Estimated by a model fitted to DFT

[ML-r2SCAN+rVV10] orthorhombic TlF(100) on a tetragonal Ba4As2O(001) substrate: work of separation = 0.46 J/m²
[ML-r2SCAN+rVV10] P21/c Pd7Se2(001) on Fm-3m Au(110): work of separation = 2.52 J/m²